Machine-learning estimates for real and hypothetical materials:

According to ML-DFT-HSE06, amorphous Ge70Sc30 oxide (remark: a learned potential made the glass) has an estimated gap with tail states of 4.78 eV. According to ML-r2SCAN+D3, Ge0.26Si0.15Se0.59 glass (remark: a learned potential made the glass) has an estimated gap without tail states of 1.87 eV.